Estimated by a model fitted to DFT

Fm-3m VH2(110) on I4/mmm Cs2HgO2(101); estimated r²SCAN+rVV10 (remark: this method failed a lab check: work of separation); work of separation: 0.32 J/m²
V (110)/Li2O (111) interface; estimated r²SCAN+rVV10 (remark: this method failed a lab check: a work of adhesion's change between two substrates); work of separation: 0.75 J/m²
I4/mmm Pa (101) grown on Pm-3m YZn (110); estimated r²SCAN+rVV10; work of separation: 2.68 J/m²
Fdd2 Au2O3 (010) grown on P3221 SiO2 (10-10); estimated r²SCAN+rVV10; work of separation: 2.68 J/m²
Pm-3m Na3OCl (110) grown on Fm-3m LaP (100); estimated r²SCAN+rVV10; work of separation: 0.91 J/m²
I41/amd YSi2 (001) grown on Pm-3m Cu3Au (100); estimated r²SCAN+rVV10; work of separation: 3.17 J/m²
Im-3m Fe (100) grown on Pnnm CrB4 (101); estimated r²SCAN+rVV10; work of separation: 4.23 J/m²
Cmcm BaZnOS (010) grown on P4/nmm BaHCl (001); estimated r²SCAN+rVV10; work of separation: 0.3 J/m²
Rh (111)/Ti2N (110) interface; estimated r²SCAN+rVV10 (remark: this method has passed no lab check, and failed one on pairs that react); work of separation: 4.57 J/m²
Fm-3m CoSi2 (111) grown on Fm-3m Li2Se (111); estimated r²SCAN+rVV10 (remark: this method failed a lab check: work of separation); work of separation: 0.54 J/m²
Immm Rb2PtS2 (011) grown on P4/nmm LaOF (101); estimated r²SCAN+rVV10; work of separation: 0.39 J/m²
Pbcn V2C (010) grown on P6222 TaGe2 (0001); estimated r²SCAN+rVV10; work of separation: 4.18 J/m²